Machine-learning estimates for real and hypothetical materials

ML-r²SCAN+rVV10 gives Cu(111) covered by TaNi2(110), lattice match 3 (remark: this method failed a lab check) an ideal work of separation (W_sep) of 3.97 J m⁻². ML-r²SCAN+rVV10 gives P42/mnm MgF2(100) on F-43m GaAs(110) (remark: this method failed a lab check) an ideal work of separation (W_sep) of 0.36 J m⁻².